According to ML-r2SCAN, Al6As4O15(001) surface [P-1] has a tensile surface stress averaged over directions of 0.11 N/m. At the ML-r2SCAN+rVV10 level, Cu4NiP2 [P6_3cm] shows a universal anisotropy index of 0.43. According to ML-r2SCAN, In3AuPt4Ba2 [P-4m2] has a lowest plasmon of 10.6 eV. According to ML-r2SCAN + spin-orbit coupling, potassium indium tungstate (KInW2O8) [P-3m1] has a conduction spin splitting coefficient α of 0.0000 eV Å. At the ML-r2SCAN+rVV10 and r2SCAN level, Al5P3Te3 [C2] shows a highest polar longitudinal frequency of 478 cm-1. According to ML-r2SCAN+rVV10, TiO2(110) [P4_2/mnm] on top of orthorhombic AlGaN2(100) [wurtzite (11-20)], coincidence cell 3 has an interface dipole of 0.53 eV. At the ML-r2SCAN+U level, AlRb2H2F3 [Cmmm] shows an isochoric specific heat at 298 K of 0.560 J/(g K). At the ML-r2SCAN level, AuRu2Ti [P4/mmm] shows a mean sound speed of 3.44 km/s. At the ML-r2SCAN+rVV10 level, Ir(001) on Ti2N(110) (anti-rutile structure) shows a spacing of 1.58 Å. According to ML-r2SCAN, Ti2NbBeN [P4/mmm] has an absorption of a small sphere in water (400 to 700 nm) of 12.8 μm²/μm³. At the ML-r2SCAN+U level, Ca2FeScO6 [P21/c] shows a vibrational free energy (100 K) of 63.8 meV/atom. According to ML-r2SCAN shifted to the HSE06 gap, Ga2ZrCs2Te3Se5 [P2_1/c] has an onset of direct absorption at 10 per μm of 2.23 eV. At the ML-r2SCAN level, YRuPdSn2 [I-4m2] shows an interband ε2 (1 eV) of 29.4. According to ML-r2SCAN, La5InCuGe2Rh5 [P-1] has a states at the Fermi level of 0.553 per eV per atom. According to ML-r2SCAN+rVV10, MoSe4 [P21] has a Young's modulus of 37.4 GPa. At the ML-r2SCAN level, PdCeAs [P4/mmm] shows a magnetisation of 0.150 T. At the ML-r2SCAN+rVV10 level, sodium chloride (NaCl) [Pm-3m] (at T = 300 K) shows a tunnelling percent of conductivity of 14.2. According to ML-r2SCAN+rVV10 and r2SCAN, TbRbSe2 [R-3m] has a highest polar longitudinal frequency of 201 cm-1. At the ML-r2SCAN+rVV10 level, potassium nitride (K3N) [Pm-3m] shows an interband ε2 (0.75 eV) of 5.5. According to ML-r2SCAN, La3Pt4Si4 [Immm] has a resistivity times mean free path along worst axis of 28.8 ×10⁻¹⁶ Ω m². At the ML-r2SCAN+U+rVV10 shifted to the HSE06 gap level, CsKFe2Cl8 [C2/m] shows a refractive index at 589 nm of 1.74. According to ML-r2SCAN, In8Fe4Nd [I4/mmm] has a Young's modulus of 106 GPa. At the ML-r2SCAN level, TlNi5Te [P4/mmm] shows a states at the Fermi level of 0.654 per eV per atom. At the ML-r2SCAN level, ordered Ba0.75Sr0.25O [Pm-3m] shows an elastic constant (C11) of 146 GPa.